calcium peroxide (CaO2)? ML-estimated Young's modulus is 139 GPa.